Surrogate-model predictions (not calculations):

iron-molybdenum-boron amorphous alloy (59 at.% Fe, 15 at.% Mo and 26 at.% B) was studied in ML-DFT-r2SCAN (remark: a learned potential made the glass), where its density equals 7.7 g/cm³. cobalt-molybdenum-phosphorus amorphous alloy (64 at.% Co, 26 at.% Mo and 10 at.% P) was studied in ML-DFT-r2SCAN (remark: a learned potential made the glass), where its density equals 9.1 g/cm³. amorphous Li/B-doped SiO2 (14 cation % Li and 9 cation % B) was studied in ML-r2SCAN+rVV10 (remark: a learned potential made the glass), where its density equals 2.2 g/cm³. amorphous iron-boron-tellurium (80 at.% Fe, 9 at.% B and 11 at.% Te) was studied in ML-DFT-r2SCAN (remark: a learned potential made the glass), where its density equals 7.4 g/cm³.